Neural-network predictions for possibly hypothetical materials (not first-principles results)

tetragonal Li2SmAu3 [P4/mmm] was studied in ML-r2SCAN meta-GGA (remark: 4f moments left out), where its net magnetic moment equals 0.000 μB/atom.
triclinic Cr3Ni9Bi5O27 [P-1] was studied in ML-r²SCAN+U shifted to the HSE06 gap, where its efficiency of an ideal solar cell 0.5 μm thick by direct absorption equals 26.8 %.